Crystal & Space group & Functional & Hole effective mass along the c axis [mₑ] \\
\hline
NbMnTaCa₃O₉ & P-3m1, #164 & ML-r2SCAN+U & 6.8 \\